Approximate values: calculated results with some random noise added.

Turning to I in Mo at 600 K, the approximate r2SCAN meta-GGA minimum segregation energy amounts to -2.3 eV.
According to approximate r2SCAN meta-GGA, the dopant–vacancy binding energy (positive for a bound pair) for Ti migration by the vacancy mechanism in W (Im-3m, bcc, on W's site, paired with a vacancy of W) equals about -0.08 eV.
The table lists the approximate PBE0 transition level (0/-2) above E_v for Sc on Zr's site next to Sc on Zr's site in monoclinic ZrO2 (P21/c) as 1.73 eV.
[approximate r2SCAN meta-GGA] The minimum segregation energy for Se dissolved in Rh at 900 K is about -1.6 eV.
For the amorphous Ti₀.₅₀(Si,Ge)0.50 contact to Si₀.₅Ge₀.₅ with Ga replacing Ge in the film (wide sample 4, site 15, neighbouring atoms 5 Ti, 2 Ge and 2 Si), the approximate HSE06 + SOC ΔSBH for electrons is about -0.14 eV.
Approximate HSE06 hybrid DFT puts the migration barrier in the (1 0 0) plane for Cuᵢ migration in monoclinic zirconia (+1 charge state) at 2.05 eV.
Density functional theory with approximate r2SCAN meta-GGA puts the E_rel of an interstitial in bulk Ge vs. the main interface site for Cl as an interstitial at the interface of Ge on Si(111) (1.95×10¹⁴ per cm²) (remark: another sort of site lies lower) at about 0.01 eV.
Estimated 3D migration barrier for Feᵢ migration in zinc-blende ZnTe (neutral, unpaired electrons: 2) (remark: The search reached its limit of time before it had tried every likely hop, so a lower path is likelier than usual; By HSE06's final energies the form with 4 unpaired electrons is 0.06 eV lower, but its own barrier failed a test) (approximate r2SCAN meta-GGA): 0.39 eV.
Note on the interface of AlN grown on (0001) GaN: valence band step from GaN to AlN with approximate r2SCAN meta-GGA is -0.45 eV.
If approximate r2SCAN meta-GGA is used for the vacancy–vacancy complex (V_Zn–V_Zn) in zinc-blende ZnS (remark: v_Zn–v_Zn can rearrange into a lower defect), the resulting binding energy E_b ((V_Zn–V_Zn)⁻³ formed from V_Zn⁻² + V_Zn⁻¹, energy released on pairing) is -0.4 eV.
Estimated energy change on segregation from the bulk for the boron impurity occupying germanium site 2 in plane 2, surrounded by 4 Ge, at an amorphous Ti₀.₅₀Ge₀.₅₀ contact on germanium (sample 1) (approximate r2SCAN (VASP, relaxed, force limit: 0.01)): 0.1 eV.
Result for the Cu–Mg complex (Cu_Ga–Mg_Ga) in zinc-blende gallium arsenide, approximate HSE06 hybrid DFT level, double acceptor level (-1/-2) above E_v: about 0.49 eV.
At the approximate r2SCAN meta-GGA level, the minimum segregation energy for In dissolved in Pt at 850 K is -0.4 eV.
